A machine-learned model estimated all of the following values to approximate the stated functional; they are not calculations or measurements. Some random noise has been added.

In the estimated r2SCAN description of the V(110)-on-LaInO3(100) (orthorhombic perovskite structure) interface carrying 4.3 atoms of H per square nanometre (remark: not checked against measurements), the impurity-modified work of separation is 2.6 J/m².
For Cd(0001) deposited over S at an areal density of 7.4 nm^-2 on TiO2-ended cubic perovskite-type BaTiO3(001) (remark: not checked against measurements), the estimated r2SCAN film-substrate work of separation (including relaxation, with the impurity remaining on the surface where it is more stable) is about 0.55 J/m².
The predicted interfacial work of separation (both surfaces relaxed, impurity retained by the one that binds it more strongly) for an overlayer of Au(001) on bixbyite-type Sc2O3(110) with N impurities at 8.8e14 cm⁻² at the buried interface (remark: not checked against measurements), using estimated r2SCAN, is 0.0 J/m².
The relaxed adhesion energy (work per area to split the interface, minimized over which surface keeps the impurity) obtained with estimated r2SCAN+rVV10 for the interface between Cu(001) and aluminium diboride-type MgB2(10-11) containing C impurities at 3.7e14 cm⁻² (remark: this method has passed no lab check, and failed one on pairs that react) is 2.2 J/m2.
The relaxed work of adhesion that estimated r2SCAN assigns to a layer of Pd(111) on a substrate of WO3(010) (monoclinic tungsten trioxide structure) with an amount of B equivalent to 0.35 ML sandwiched between them (remark: not checked against measurements) is 1.08 J/m².
